Surrogate-model predictions

At the estimated HSE06 level, the first-neighbour pair formed by W occupying one Zr site and the Ta_Zr substitutional defect in monoclinic ZrO2 [P21/c] shows a fixed-charge binding energy (q = +3) of -0.18 eV.
According to ML-predicted HSE06, Y on Al's site next to interstitial Li in wurtzite AlN has a binding energy at E_F = the valence band's top of 0.11 eV.
According to ML-HSE06, S on F's site next to Sc on Ca's site in fluorite CaF2 (remark: shallow levels aren't counted) has a +1/0 transition level relative to the CBM (downward) of 5.7 eV.
According to ML-estimated HSE06, a nearest-neighbor pair of interstitial Cu and a V_O vacancy in alpha-quartz SiO2 has a fixed-charge binding energy for v_O(0) + Cu_i(-1) → v_O–Cu_i(-1) of 0.89 eV.
At the ML-predicted HSE06 level, the nearest-neighbour configuration of a single Ag atom replacing Si and Au substituting for Si in 4H-SiC (remark: shallow levels aren't counted) shows a (-3/-4) level measured from the valence band maximum of 2.59 eV.
According to ML-predicted HSE06, Ag on Ga's site next to La on Ga's site in zinc-blende GaAs has a pair binding energy for a Fermi level at the valence band's top of 0.17 eV.
According to surrogate HSE06, the first-neighbour pair formed by one F atom in place of a host N atom and C substituting for N in wurtzite GaN has an energy lowering upon pairing, C_N(-1) + F_N(0) → C_N–F_N(-1) of 0.42 eV.
According to surrogate HSE06, the Ga_C-Mg_C pair in diamond (C) has a binding energy (positive if they attract) (Ga_C(-1) + Mg_C(+1) → Ga_C–Mg_C(0)) of 4.27 eV.
According to ML-HSE06, Sc occupying one Ge site paired with N on the O sublattice at nearest-neighbour distance in quartz-type GeO2 has a binding energy (Fermi level at the host's own trapped hole's level) of 2.4 eV.
According to ML-estimated HSE06, interstitial Cu with an interstitial Cu atom as its nearest neighbour in monoclinic HfO2 has a pair binding energy at total charge +4 of -0.65 eV.
According to ML-predicted HSE06, La substituting for Al and Sn occupying one Al site side by side in α-Al2O3 [R-3c] (remark: shallow levels aren't counted) has a transition level for +1/-1 relative to the VBM of 5.76 eV.
According to ML-estimated HSE06, a complex of a Ge_In substitution and a Na_In substitution in InGaZnO4 [P2/m] (an ordered alloy) (remark: shallow levels aren't counted) has a thermodynamic +1/0 level above the valence band of 0.32 eV.
At the estimated HSE06 level, the Ca_Ga-Sr_Ga complex in CuAu-type InGaAs2 (an ordered alloy) (remark: shallow levels aren't counted) shows a (-1/-2) level measured from the valence band maximum of 0.38 eV.
According to estimated HSE06, Sb atom at an interstitial site with charge 0 in BAs (zinc-blende) has a migration barrier of 1.52 eV.
At the ML-HSE06 level, the nearest-neighbour configuration of one Nb atom in place of a host Si atom and one Ti atom in place of a host Si atom in β-Si3N4 shows a binding energy (positive if they attract) (Nb_Si(-1) + Ti_Si(-1) → Nb_Si–Ti_Si(-2)) of 0.08 eV.
At the ML-estimated HSE06 level, the F_O substitutional defect as a nearest neighbour of an extra C atom between lattice sites in hexagonal La2O3 (remark: shallow levels aren't counted) shows a position of the +3/+1 level above the VBM of 2.84 eV.